crystal; space group; case; functional; remark; result
amorphous Sb39Nb22S39; -; -; ML-DFT (r2SCAN); a learned potential made the glass; static dielectric constant ε_0 25.8
BaBi2SeO3; #70; -; ML-PBEsol+U; -; optical dielectric constant 7.74
Ag4HfS4; #121; -; ML-r2SCAN+rVV10; -; E_f -0.60 eV atom⁻¹
VPtAs; #62; neutral Pt-site vacancy, Pt-rich regime; ML-DFT (r2SCAN); -; E_f 0.99 eV
tetragonal tungsten monoboride (001)/rhombohedral SrNiF6(11-20); -; -; ML-r2SCAN+rVV10 with HSE06 band edges; this method failed a lab check; Schottky barrier to the conduction band 0.51 eV
amorphous Mo53Si47 oxide; -; -; ML-r2SCAN with HSE06's shift; "a learned potential made the glass; this method failed a lab check"; estimated Tauc-plot optical bandgap 4.19 eV
MoIr3/AlGaSb2(110) Schottky contact; -; -; ML-r2SCAN with HSE06 band edges; this method failed a lab check; Schottky barrier to the conduction band 0.38 eV
iron(110)–B-terminated ditantalum boride (001) interface; -; -; ML-r2SCAN+rVV10; this method failed a lab check; interface separation energy 4.95 J/m2
Y8RuAg2; #12; -; ML-DFT (r2SCAN); -; estimated bandgap 0.00 eV
KGaO; C2/m; (31-1) surface; ML-r2SCAN+rVV10; -; valence band maximum below the vacuum level 2.72 eV
NiIn2; #225; indium–nickel anti-site defect pair, charge: 0; ML-DFT (r2SCAN); -; close anti-site pair energy 2.31 eV
La3AlC3; #14; -; ML-DFT (r2SCAN); -; incompressibility 68 GPa
Sc3Nb/a-SiO2 gate stack; -; -; ML-DFT (r2SCAN); "a learned potential made the glass; this method failed a lab check"; effective work function (EWF) 3.33 eV
amorphous zirconium yttrium germanium oxide (Zr0.5Y0.39Ge0.11O1.805); -; -; ML-r2SCAN+rVV10; a learned potential made the glass; ρ 5.29 g/cm³
palladium monotelluride/β-Ga2O3(001) Schottky contact; -; -; ML-DFT (r2SCAN); -; specific interfacial energy 1.43 J/m2
BeCdSn2P4; #82; (100)-oriented surface, from the bulk band edges; ML-DFT (r2SCAN); -; valence band maximum below the vacuum level 5.30 eV